Surrogate-model predictions

crystal & symmetry & case & functional & result \\
\hline
LiTaO3 & R3c & Co interstitial, q = 0, rhombohedral & estimated r2SCAN & migration barrier 0.93 eV \\
tetragonal GeO2 & - & Si replacing a Ge atom beside Cl substituting for O & estimated HSE06 & binding energy (positive if they attract) (Cl_O(+1) + Si_Ge(0) → Cl_O–Si_Ge(+1)) -0.03 eV \\
α-quartz SiO2 & - & H(i) in charge state +1 & ML-r2SCAN & hopping barrier for long-range diffusion 0.49 eV \\
4H-SiC & - & B replacing a Si atom next to Pd in place of one C atom & ML-HSE06 & binding energy (positive if they attract) (Fermi level at mid-gap) 1.83 eV \\